Surrogate-model predictions

[ML-estimated hybrid DFT (HSE06)] m-hafnium dioxide, nitrogen-lithium pair (N_O–Li_Hf) (remark: shallow levels aren't counted): transition level above valence band (0/-1) = 2.6 eV